Learned estimates of DFT results (not first-principles results):

Calculations on amorphous Ge85Ti9Zn6 oxide with ML-r2SCAN+rVV10 (remark: a learned potential made the glass) yield a formation energy per atom of -1.8 eV/atom.
Calculations on TaCoZr intermetallic (Pnma, No. 62) with ML-r2SCAN yield a ħω_p of 2.4 eV.